These calculated values have been blurred a little, so none is exact

formula & symmetry & system & functional & result \\
\hline
monoclinic HfO2 & - & Sc_Hf-H_i pair & approximate HSE06 & defect-pair binding energy for Sc_Hf(-1) + H_i(+1) → Sc_Hf–H_i(0) 0.35 eV \\
α-quartz SiO2 & - & nearest-neighbor pair of substitutional phosphorus on the silicon sublattice and magnesium on the silicon site & approximate HSE06 & binding energy of the complex formed via Mg_Si(-2) + P_Si(+1) → Mg_Si–P_Si(-1) 2.51 eV \\
wurtzite GaN & P63mc & Al_Ga-Cd_Ga complex & approximate HSE06 & energy gain upon Al_Ga(0) + Cd_Ga(0) → Al_Ga–Cd_Ga(0) 0.26 eV \\
α-Al2O3 & R-3c & first-neighbour pair formed by a single F atom replacing O and N occupying one O site & approximate HSE06 & energy of the +3/+2 transition above the valence band top 0.54 eV \\